Values estimated by a neural network for real and hypothetical materials.

[ML-r2SCAN+rVV10] monolayer GeS on In(001): unrelaxed work of separation W_sep = 0.46 J/m²
[ML-r2SCAN+rVV10] B10Se71Te19 glass (remark: a learned potential made the glass): modulus of elasticity in tension = 14.8 GPa
[an ML model of the study of adsorption in HSE06 (starting from r2SCAN's structures)] DyTa3B2 (space group P6/mmm), (21-32) surface: ΔE_S* (HSE06) = -3.78 eV
[ML-HSE06] cubic In2CaO4 (space group Fd-3m), cobalt at the calcium position (remark: further charges may be stable): (0/-) charge transition level above the VBM = 3.88 eV
[ML-r2SCAN with HSE06 band edges] rhombohedral ordered Ba0.5Ca0.5CO3 (space group R-3c), lanthanum at the barium position (remark: further charges may be stable): (+/0) charge transition level above the VBM = 4.90 eV
[ML-r2SCAN+U+rVV10] monoclinic WRb2Cl6 (space group C2/m), (20-1) face, from the bulk band edges: ionization potential (IP) = 5.91 eV
[ML-r2SCAN+rVV10] Ga7Sb22Si8Te63 glass (remark: a learned potential made the glass): E_form = -0.04 eV atom⁻¹
[ML-r2SCAN] trigonal Pt3Sn2Ga6ZnV12 (space group P3m1): Drude plasma energy ħΩ_p = 1.82 eV
[ML-r2SCAN with HSE06's shift] P4Se28Te68 glass (remark: a learned potential made the glass; this method failed a lab check): predicted E_Tauc = 0.59 eV
[ML-HSE06] ScGa2AlS6 (space group C2/c), N on S's site (remark: further charges may be stable): (0/-) charge transition level above the VBM = 0.25 eV
[ML-r2SCAN+rVV10] monoclinic NaSbBr4 (space group P2/c): predicted bandgap energy = 2.70 eV
[ML-r2SCAN+U+rVV10] Fe2Ge4BrCl3O4 (space group P21/c): hole eff. mass = 13.3 m_e
[ML-HSE06] monoclinic BaB2Se4 (space group Cc), gallium at the boron position (remark: further charges may be stable): (0/-) charge transition level above the VBM = 2.45 eV
[ML-r2SCANh] rhombohedral YAgO2 (space group R-3m) (remark: without LO-TO splitting): top zone-centre optical mode = 618 cm⁻¹
[ML-r2SCAN] Te0.69La0.31OxNy glass (N/(N+O) = 0.34) (remark: a learned potential made the glass): zero-frequency dielectric constant = 19.9
[ML-r2SCAN with HSE06 band edges] monoclinic Nb3NaO8 (space group C2/c), vacancy on the niobium sublattice, defect formation energy minimized over growth conditions (remark: further charges may be stable): energy of defect formation with the Fermi level at the gap centre = 5.38 eV
[ML-r2SCAN with HSE06 band edges] cubic MoZnBa2O6 (space group Fm-3m), europium at the barium position, defect formation energy minimized over growth conditions (remark: further charges may be stable): energy of defect formation with the Fermi level at the gap centre = -0.06 eV
[ML-HSE06] monoclinic Ce2PbRb2Se6 (space group C2/m): predicted bandgap energy = 1.67 eV
[ML-r2SCAN] largely disordered NbTl on amorphous ZrO2 (remark: a learned potential made the glass; this method failed a lab check): EWF = 3.88 eV
[an ML model of a dielectric-dependent hybrid + SOC] interface of SrTiO3 with SrSn0.75Zr0.25O3 (substrate: KNbO3(001)) (remark: this method failed a lab check): conduction band offset of SrZr0.25Sn0.75O3 with respect to SrTiO3 = 1.22 eV
[ML-r2SCAN+rVV10] amorphous Al76Zr17Sr7 oxynitride with 46% N (remark: a learned potential made the glass): E_form = -2.37 eV atom⁻¹
[ML-r2SCAN] HfZn10Ru3Pt11 (space group Pbcm), (131) surface: work function = 4.86 eV
[ML-r2SCAN] tetragonal Mo2LaLiO8 (space group I-4): electron band mass = 2.8 m_e
[ML-r2SCAN+rVV10] Ti0.37Al0.34Zr0.16B0.13OxNy glass (N/(N+O) = 0.33) (remark: a learned potential made the glass): E_form = -2.59 eV atom⁻¹
[ML-r2SCAN] tetragonal SnTh4O6 (space group I4/mmm): bulk elastic modulus = 141 GPa
[ML-HSE06 + SOC] interface of In0.75Al0.25As0.625Sb0.375 with In0.625Al0.375As0.75Sb0.25 (substrate: GaSb(001)) (remark: this method failed a lab check): valence band offset of In0.75Al0.25As0.625Sb0.375 with respect to In0.625Al0.375As0.75Sb0.25 = 0.14 eV
[ML-r2SCAN on a learned potential's paths] hexagonal Sb (space group P63/mmc), antimony vacancy diffusion, path: the easiest: barrier height for migration = 0.24 eV
[an ML model of a learned potential] amorphous La62Al20Si18 oxide: mass per unit volume = 5.12 g/cm^3
[ML-GW (G0W0@HSE06)] tetragonal ThO2 (space group P42/mnm): predicted bandgap energy = 6.67 eV
[ML-r2SCAN] orthorhombic Mn4Zr3 (space group Immm): predicted bandgap energy = 0.00 eV
[ML-r2SCAN] triclinic Ga3ZnK2F12 (space group P-1): bulk elastic modulus = 52 GPa
[ML-r2SCAN+rVV10] La2Ag3TeSe4 (space group P3): predicted bandgap energy = 0.00 eV